Task: estimate the ML-r2SCAN meta-GGA result for La8P3Se4 (C2/m).
Answer: Drude plasma energy ħΩ_p 2.59 eV